# Estimates from a network trained on simulations for materials that may not exist (not calculations)

ML-r²SCAN+rVV10 with HSE06 band edges run on Ruddlesden-Popper Ba2ZrS4(110) grown on rutile CoF2(110) finished: valence band offset (film relative to the substrate) = 1.18 eV
ML-r²SCAN run on amorphous In70Zn16Sn14 oxide (remark: a learned potential made the glass) finished: static dielectric constant ε0 = 15.8
ML-HSE06 + spin-orbit coupling run on interface of InAs1−xSbx (x = 0.125) with GaSb, (110) orientation, at the in-plane lattice constant of InP (remark: this method failed a lab check) finished: conduction band offset (second layer relative to the first layer) = 0.79 eV
ML-r²SCAN run on F22 Ge3 Rb6 [C2/m] finished: effective hole mass = 29.5 m0
ML-HSE run on BaTi4O9 [Pmmn], Ni on Ti's site (remark: further charges may be stable) finished: (0/-) CTL above the VBM = 1.29 eV
ML-r²SCAN run on Ba2 Pd1 Rh1 [P-3m1], (0001)-oriented surface finished: surface energy γ = 0.30 J m⁻²
ML-r²SCAN run on C5 O10 Ta2 Ti8 Tl3 [Cmm2] finished: bare plasma frequency ωpl = 2.47 eV
an ML model of a learned potential run on amorphous silicon aluminum titanium oxynitride (Si0.76Al0.14Ti0.1O1.31N0.414) finished: density = 2.59 g/cm3
ML-r²SCAN with HSE06 band edges run on Hf on c-BN(001) (remark: this method failed a lab check) finished: electron Schottky barrier = 3.15 eV
ML-r²SCAN run on LiBiPt2O4 [P21/c] finished: CBM effective mass = 0.60 m0
an ML model of the study of a defect (r²SCAN, against HSE06's band edges) run on Ba5 Ge2 N6 [C2/c], Sb_Ge defect (remark: further charges may be stable) finished: defect formation energy E_f (EF at midgap, most favorable chemical potentials) = 1.83 eV
ML-r²SCAN run on MgTiSn7Pt8Rh7 [P-1] finished: shear modulus = 58 GPa